Estimated by a model fitted to DFT

{"formula": "YTaO4 (010)–Pt3Sn (111) interface", "xc": "surrogate r²SCAN+rVV10", "remark": "this method failed a lab check: a work of adhesion's change between two substrates", "work of interfacial separation per unit area [J m⁻²]": 0.66}
{"formula": "TbMg (100) on top of BiInO3 (100)", "xc": "surrogate r²SCAN+rVV10", "remark": "this method failed a lab check: work of separation", "interface separation energy [J m⁻²]": 3.68}
{"formula": "Hf3Ge (100) on top of Ge (100)", "xc": "surrogate r²SCAN+rVV10", "remark": "this method failed a lab check: work of separation", "interface separation energy [J m⁻²]": 3.16}
{"formula": "F-43m NbFeSb(110) on P4mm BaTiO3(100)", "xc": "surrogate r²SCAN+rVV10", "interface separation energy [J m⁻²]": 1.74}
{"formula": "Cr5B3 (101) on top of Ba3P4 (010)", "xc": "surrogate r²SCAN+rVV10", "remark": "this method failed a lab check: work of separation", "interface separation energy [J m⁻²]": 2.22}
{"formula": "C2/m Ni3Sn4(001) on P6422 TaSi2(0001)", "xc": "surrogate r²SCAN+rVV10", "interface separation energy [J m⁻²]": 2.78}
{"formula": "RuO2 (100) on top of PmPo (100)", "xc": "surrogate r²SCAN+rVV10", "interface separation energy [J m⁻²]": 2.66}
{"formula": "SrSn (001) on top of hexagonal BN (0001)", "xc": "surrogate r²SCAN+rVV10", "remark": "this method failed a lab check: work of separation", "interface separation energy [J m⁻²]": 0.28}
{"formula": "Fm-3m YSb(100) on Fm-3m Ac(110)", "xc": "surrogate r²SCAN+rVV10", "interface separation energy [J m⁻²]": 1.07}
{"formula": "Pt3Ge (112) on top of FePt (100)", "xc": "surrogate r²SCAN+rVV10", "interface separation energy [J m⁻²]": 3.9}
{"formula": "Pnnm CuSe2(101) on Fm-3m Ir2P(100)", "xc": "surrogate r²SCAN+rVV10", "interface separation energy [J m⁻²]": 2.96}
{"formula": "Ti6Ge5 (010) on top of Ni3Sn4 (100)", "xc": "surrogate r²SCAN+rVV10", "interface separation energy [J m⁻²]": 2.59}
{"formula": "Sr-terminated SrMoO3 (001)–Al3Sc (111) interface", "xc": "surrogate r²SCAN+rVV10", "remark": "this method has passed no lab check, and failed one on pairs that react", "work of interfacial separation per unit area [J m⁻²]": 1.04}
{"formula": "Co2FeAl (100) on top of TiIr3 (100)", "xc": "surrogate r²SCAN+rVV10", "interface separation energy [J m⁻²]": 6.19}
{"formula": "ZrC (100) on top of Cs2PbCl6 (100)", "xc": "surrogate r²SCAN+rVV10", "remark": "this method failed a lab check: work of separation", "interface separation energy [J m⁻²]": 0.31}
{"formula": "Ga(010) on ZrO2(101) (tetragonal zirconia structure)", "xc": "surrogate r²SCAN+rVV10", "remark": "this method failed a lab check: a work of adhesion's change between two substrates", "work of interfacial separation per unit area [J m⁻²]": 0.63}